Predictions of a model fitted to DFT (not first-principles results)

| crystal | space group | case | method | remark | result |
|---|---|---|---|---|---|
| GdScU3Se3O21 | Amm2, #38 | - | ML-r2SCAN | - | bulk modulus K 68 GPa |
| Ba4AgAuO6 | Cmcm, #63 | - | ML-r2SCAN | - | total (electronic + ionic) dielectric constant 16.2 |
| MgBe3ZnCd3S4O4 | Cm, #8 | at 300 K | ML-r2SCAN | - | isotopically pure lattice thermal conductivity 6.7 W/m-K |
| Sm2CrO6 | C2/c, #15 | (001) surface plane, from the bulk band edges | ML-HSE06 | 4f levels left out | ionization potential 6.70 eV |
| FrCuGaF6 | Imma | - | ML-r2SCAN | - | enthalpy of formation -2.64 eV atom⁻¹ |
| interface between iridium (111) and YLF (101) | - | - | ML-r²SCAN+rVV10 with HSE06 band edges | - | Schottky barrier height for electrons 5.00 eV |
| LiV2O4 | Pmmn | - | ML-HSE06 | - | predicted band-gap energy 1.52 eV |
| Tl2Ag(CO3)2 | C2/m, #12 | - | ML-r2SCAN | - | hole effective mass m_p* 0.84 m_e |